Surrogate-model predictions (not simulated directly):

[ML-r²SCAN] NbW on top of a-Al2O3 (remark: a learned potential made the glass): work per unit area to separate the interface without relaxation = 2.7 J/m²
[ML-r²SCAN] crystalline AlOs on top of a-HfO2 (remark: a learned potential made the glass): work per unit area to separate the interface without relaxation = 2.7 J/m²
[ML-r²SCAN] Al3Pd on top of a-ZrO2 (remark: a learned potential made the glass): work per unit area to separate the interface without relaxation = 2.0 J/m²
[ML-r²SCAN] Ni3Ta on top of a-SiO2 (remark: a learned potential made the glass): work per unit area to separate the interface without relaxation = 0.9 J/m²
[ML-r²SCAN] PtSc on amorphous SiO2 (remark: a learned potential made the glass): work per unit area to separate the interface without relaxation = 2.0 J/m²
[ML-r²SCAN] Be3Al on top of a-SiO2 (remark: a learned potential made the glass): work per unit area to separate the interface without relaxation = 1.5 J/m²
[ML-r²SCAN] Pb3Zr on top of a-ZrO2 (remark: a learned potential made the glass): work per unit area to separate the interface without relaxation = 1.1 J/m²
[ML-r²SCAN] ScW on top of a-Al2O3, interfacial oxygen 7 nm⁻² (remark: a learned potential made the glass): work per unit area to separate the interface without relaxation = 2.7 J/m²
[ML-r²SCAN] crystalline Ti3TaC4 on amorphous Al2O3 with 7 O/nm² between them (remark: a learned potential made the glass): work per unit area to separate the interface without relaxation = 1.8 J/m²
[ML-r²SCAN] Al3La on amorphous Al2O3 (remark: a learned potential made the glass): work per unit area to separate the interface without relaxation = 1.7 J/m²
[ML-r²SCAN] largely disordered ReTl on top of a-Al2O3, interfacial oxygen 4.5 nm⁻² (remark: a learned potential made the glass): work per unit area to separate the interface without relaxation = 1.5 J/m²
[ML-r²SCAN] MoLa on top of a-ZrO2 (remark: a learned potential made the glass): work per unit area to separate the interface without relaxation = 3.3 J/m²
[ML-r²SCAN] crystalline Zr3TaC4 on amorphous ZrO2 (remark: a learned potential made the glass): work per unit area to separate the interface without relaxation = 2.0 J/m²
[ML-r²SCAN] Al3Hf on top of a-ZrO2 (remark: a learned potential made the glass): work per unit area to separate the interface without relaxation = 2.2 J/m²
[ML-r²SCAN] crystalline Lu3Nb on top of a-ZrO2, interfacial oxygen 4.5 nm⁻² (remark: a learned potential made the glass): work per unit area to separate the interface without relaxation = 4.8 J/m²
[ML-r²SCAN] Be3Cu on top of a-HfO2 (remark: a learned potential made the glass): work per unit area to separate the interface without relaxation = 3.2 J/m²